Within ML-DFT (r2SCAN), a (001)-oriented orthorhombic Ca$_3$UTi$_{12}$Si$_2$C$_{15}$ surface (No. 38) is found to have a specific surface energy of 0.84 J/m².

Within ML-DFT (r2SCAN), a (11$\bar{2}$0)-oriented trigonal Al$_2$TeO$_6$ surface (No. 150) is found to have a specific surface energy of 1.75 J/m².

The (133) surface of YNiI2 (Cmcm) was studied in ML-DFT (r2SCAN), where its specific surface energy equals 0.07 J/m².

The (20$\bar{2}$1) surface plane of hexagonal tantalum antimonide (TaSb) (No. 187) was studied in ML-DFT (r2SCAN), where its specific surface energy equals 1.54 J/m².

The (10-11) surface of Zn4MnSe5 (P3m1) was studied in ML-r²SCAN+rVV10, where its specific surface energy equals 0.63 J/m².

a (102)-oriented defect chalcopyrite MnGa$_2$S$_4$ surface was studied in ML-DFT (r2SCAN), where its specific surface energy equals 0.63 J/m².

Within ML-DFT (r2SCAN), the (21-30) surface of Rh (P6/mmm) is found to have a specific surface energy of 2.50 J/m².

The (100) surface of IrIn5 (I4/mcm) was studied in ML-DFT (r2SCAN), where its specific surface energy equals 0.74 J/m².

The (110) surface plane of tetragonal RhMnPt$_2$ intermetallic (No. 123) was studied in ML-DFT (r2SCAN), where its specific surface energy equals 2.19 J/m².

The (010) surface of SrCaAu4 (Immm) was studied in ML-DFT (r2SCAN), where its specific surface energy equals 0.77 J/m².

a (001)-oriented tetragonal Zr$_8$Ti$_{16}$Si$_9$B$_3$ surface (No. 99) was studied in ML-DFT (r2SCAN), where its specific surface energy equals 1.91 J/m².

Within ML-r²SCAN+rVV10, the (110) surface plane of tetragonal Pt$_3$In$_3$Bi$_4$ intermetallic (No. 87) is found to have a specific surface energy of 0.67 J/m².

Within ML-DFT (PBEsol), the (10$\bar{1}$0) surface plane of trigonal tantalum manganese vanadium nitride (TaMn$_6$VN$_8$) (No. 164) is found to have a specific surface energy of 1.74 J/m².

Within ML-r²SCAN+rVV10, the (110) surface of Zr2Pt (I4/mmm) is found to have a specific surface energy of 2.00 J/m².

Within ML-DFT (PBEsol), the (210) surface of BaMgSi (Pnma) is found to have a specific surface energy of 0.65 J/m².

a (100)-oriented tetragonal La$_3$Y$_2$Mg$_3$In$_9$Pd$_{36}$ surface (No. 123) was studied in ML-DFT (r2SCAN), where its specific surface energy equals 1.40 J/m².